Rough figures, taken from calculations and perturbed at random

We ran approximate HSE06 on the Si_Y substitutional defect immediately neighbouring F on the O sublattice in bixbyite Y2O3 and found that its binding energy (positive if they attract) (F_O(+1) + Si_Y(-1) → F_O–Si_Y(0)) is 0.67 eV.